ML estimates for materials that may not exist (not first-principles results):

With ML-r2SCAN+rVV10, we obtain for a-La0.56Ta0.36P0.08O1.94 (remark: a learned potential made the glass) a formation energy of -3.47 eV/atom.
Calculations on amorphous C87B8N5 at 2.846 g/cm³ with ML-r2SCAN+rVV10 (remark: a learned potential made the glass) yield a formation energy of 0.52 eV/atom.
With ML-r2SCAN+rVV10, we obtain for a-Ti0.19Sb0.37Se0.44 (remark: a learned potential made the glass) a formation energy of -0.45 eV/atom.
Calculations on a-Ge0.33Te0.35Se0.32 with ML-r2SCAN+rVV10 (remark: a learned potential made the glass) yield a formation energy of -0.05 eV/atom.
Calculations on a-Ba0.04Te0.04Se0.29S0.63 with ML-r2SCAN+rVV10 (remark: a learned potential made the glass) yield a formation energy of 0.03 eV/atom.
With ML-r2SCAN, we obtain for Co0.56Ti0.26B0.18 amorphous alloy (remark: a learned potential made the glass) a formation energy of -0.18 eV/atom.
With ML-r2SCAN+rVV10, we obtain for a-Hf0.56Y0.32Mg0.06Al0.06O1.75 (remark: a learned potential made the glass) a formation energy of -3.72 eV/atom.
With ML-r2SCAN+rVV10, we obtain for a-Ga0.4In0.32Sn0.28O1.64 (remark: a learned potential made the glass) a formation energy of -1.86 eV/atom.
With ML-r2SCAN+rVV10, we obtain for a-Zr0.33Ga0.32Si0.19La0.16O1.76 (remark: a learned potential made the glass) a formation energy of -3.07 eV/atom.
Calculations on a-Zr0.44Ti0.25Al0.18Ga0.13O1.845 with ML-r2SCAN+rVV10 (remark: a learned potential made the glass) yield a formation energy of -3.31 eV/atom.
With ML-r2SCAN+rVV10, we obtain for a-Zn0.41Sn0.34Si0.25O1.59 (remark: a learned potential made the glass) a formation energy of -2.03 eV/atom.
Calculations on amorphous Mo51Pb49 oxide with ML-r2SCAN+rVV10 (remark: a learned potential made the glass) yield a formation energy of -1.99 eV/atom.
Calculations on amorphous Fe61B26Hf13 with ML-r2SCAN (remark: a learned potential made the glass) yield a formation energy of -0.07 eV/atom.
Calculations on a-SiAlCaOxNy (Si:Al:Ca = 63:28:9, O:N = 83:17) with ML-r2SCAN+rVV10 (remark: a learned potential made the glass) yield a formation energy of -2.71 eV/atom.
With ML-r2SCAN+rVV10, we obtain for a-In0.08As0.33Sb0.14S0.45 (remark: a learned potential made the glass) a formation energy of -0.15 eV/atom.
With ML-r2SCAN+rVV10, we obtain for a-Si0.42Ti0.33B0.21Sr0.04O1.855 (remark: a learned potential made the glass) a formation energy of -2.99 eV/atom.